Estimates for ideal, clean interfaces

With ML-estimated r2SCAN+rVV10, we obtain for bcc Mo (111) on cubic Fe (111) an interfacial work of separation of 4.45 J/m².

Calculations on hexagonal Ru (10-10) on rhombohedral RbLuSe2 (10-14) with ML-estimated r2SCAN+rVV10 (remark: this method failed a lab check: work of separation) yield an interfacial work of separation of 1.81 J/m².

Calculations on cubic ScSb (100) on tetragonal BiOF (001) with ML-estimated r2SCAN+rVV10 (remark: this method failed a lab check: work of separation) yield an interfacial work of separation of 0.71 J/m².

With ML-estimated r2SCAN+rVV10, we obtain for orthorhombic Gd3NbO7 (010) on trigonal Rb2PtC2 (10-10) an interfacial work of separation of 0.7 J/m².

With ML-estimated r2SCAN+rVV10, we obtain for R3m KNO3(11-20) on P-1 In4Sn3O12(001) an interfacial work of separation of 0.76 J/m².

Calculations on fcc Rh (111) on orthorhombic KCuO2 (110) with ML-estimated r2SCAN+rVV10 (remark: this method failed a lab check: work of separation) yield an interfacial work of separation of 1.27 J/m².

With ML-estimated r2SCAN+rVV10, we obtain for orthorhombic YSi (001) on cubic SrMg (100) an interfacial work of separation of 1.62 J/m².

With ML-estimated r2SCAN+rVV10, we obtain for fcc Ag (100) on monoclinic In2Ge2O7 (010) (remark: this method failed a lab check: work of separation) an interfacial work of separation of 1.27 J/m².

Calculations on marcasite-type CuSe2 (010) on orthorhombic CaNb2O4 (010) with ML-estimated r2SCAN+rVV10 (remark: this method failed a lab check: work of separation) yield an interfacial work of separation of 1.38 J/m².

With ML-estimated r2SCAN+rVV10, we obtain for tetragonal Cu2ZnSiTe4 (110) on zinc-blende ZnTe (110) an interfacial work of separation of 0.56 J/m².

Calculations on rutile IrO2 (110) on Cu3Au-type PaIr3 (100) with ML-estimated r2SCAN+rVV10 yield an interfacial work of separation of 3.85 J/m².

With ML-estimated r2SCAN+rVV10, we obtain for cubic CoSi2 (111) on trigonal SrMg2N2 (0001) (remark: this method failed a lab check: work of separation) an interfacial work of separation of 2.25 J/m².

Calculations on hexagonal NbN (10-10) on α2-Ti3Al (0001) with ML-estimated r2SCAN+rVV10 yield an interfacial work of separation of 4.09 J/m².

Calculations on Tl (0001) on top of SiO2 (100) (rutile type) with ML-estimated r2SCAN+rVV10 (remark: this method failed a lab check: a work of adhesion's change between two substrates) yield an interfacial work of separation of 0.45 J/m².

Calculations on rock-salt HoS (100) on perovskite NdScO3 (100) with ML-estimated r2SCAN+rVV10 (remark: this method failed a lab check: work of separation) yield an interfacial work of separation of 1.31 J/m².

Calculations on tetragonal YPO4 (110) on hexagonal K3As (0001) with ML-estimated r2SCAN+rVV10 yield an interfacial work of separation of 0.56 J/m².